Surrogate-model predictions for known or invented materials (not first-principles results):

Formula; Space group; System; Method; Remark; Result
Cu5Hg10Ge5Te8Se12; I-4; -; ML-r²SCAN; -; ΔH_f -0.19 eV/atom
Au2Ir5Ti6; C2/m; neutral iridium vacancy defect, in the iridium-rich limit; ML-r²SCAN; -; formation energy E_f 2.33 eV
Mg3MnO4; Pmmm; -; ML-r2SCAN+U; -; bulk modulus K 163 GPa
amorphous Sb10Te10Se33S47 (at.%); -; -; an ML model of a learned potential; -; density 3.73 g/cc
Lu5Si3/Si(111) contact, with segregated Ca; -; -; ML-r²SCAN; -; interfacial energy 0.48 J m⁻²
Cr2P2Sr; Pmm2; -; ML-r²SCAN; -; room-temperature resistivity 70 μΩ-cm
CaIr4Lu(111) slab; F-43m; -; ML-r²SCAN; -; surface energy σ 1.96 J m⁻²
K2Th2O5; Pnna; -; ML-HSE; -; ΔH_f -3.01 eV/atom
BaPaRb2Se4(001) slab; P2/m; from the bulk band edges; ML-r²SCAN; -; ionization potential (IP) 1.72 eV
AuYZn2(112) slab; Cmcm; -; ML-r²SCAN; -; surface energy σ 1.17 J m⁻²
ML TiS3 in contact with Ru(0001); -; -; ML-r2SCAN+rVV10 with HSE06 band edges; this method failed a lab check; electron Schottky barrier 0.09 eV
Au4InAl; C2/m; In migration by the interstitial mechanism, path: the easiest; ML-r2SCAN on a learned potential's paths; -; diffusion barrier 0.23 eV